Estimates, from a fitted model

# ML-estimated direct band gap [electron-volts]; ML-estimated bulk modulus [GPa]; ML-estimated Young modulus [gigapascals]; ML-estimated energy of formation [eV/atom]
Rb3PrBr6: 5.5, 13.2, 16, -2.12
CuMnO8S2: 2.4, 53, 75, -1.57
OS3Sc2Tl2: 2.3, 58, 75, -1.80
Ag2Fe3Se8Zr2: 0.75, 49.7, 51, -0.78
(CH3NH3)3Sb2I9: 2.2, 10.9, 14, -0.30
HLiO4Se: 6.0, 26.9, 39, -1.27
NdP2Rb3S8: 3.3, 20.1, 27, -1.28
Cs2PdN2: 1.7, 25.0, 29, -0.23
GeZrN2: 1.8, 146, 210, -0.98
Tb9Sb5I2O11: 2.0, 71, 80, -2.81
Zn0.82Fe0.18Se: 1.9, 59, 68, -0.77
S10TiW4: 0.8, 64, 100, -0.93
Sc0.93Fe1.07O3: 2.5, 191, 220, -2.74
WSe1.9S0.1: 1.6, 52, 90, -0.64
CrAg0.7Rb0.3Se2: 0.9, 55, 62, -0.67
Eu3Ge2Li2Se8: 1.8, 36.0, 47, -1.39
CuGaSe3Sn: 1.3, 42.9, 56, -0.50
F12MgNaNbZr: 7.3, 33.3, 58, -3.56
MoS3: 1.6, 35.5, 57, -0.64
Bi2I9Mg3N3Rb18: 1.8, 14.7, 19, -1.01
Ge0.08Sn0.92Te: 0.11, 37.6, 56, -0.30
HfK2O3 (space group C2/c): 5.5, 57, 69, -2.83
Al2TeO6 (space group P42/mnm): 4.8, 235, 370, -2.49
Bi2CrSbSe6: 0.71, 40.7, 49, -0.38
BaC3N8Zn5: 4.2, 79, 77, -0.36
K2MnO2 (space group P-3m1): 3.0, 43.8, 50, -1.73
Al0.72In0.28P: 2.6, 82, 110, -0.64
Mo4S14Si3: 1.9, 41.1, 71, -0.82
CuH2C3S: 1.8, 17.7, 25, 0.15
PrLa0.4Fe0.6O3: 2.7, 151, 170, -3.15
K0.75Rb0.25Br: 6.7, 14.7, 18, -2.03
BeGeP2 (space group I-42d): 2.1, 93, 160, -0.36